Surrogate-model predictions

surrogate DFT-r2SCAN run on polar orthorhombic HfO2, Mn_i migration, doubly positive finished: migration barrier = 2.83 eV
ML-DFT-HSE06 run on 4H-SiC, vanadium interstitial paired with an antimony-for-silicon substitution finished: E_b (neutral defects, positive if bound) = 0.92 eV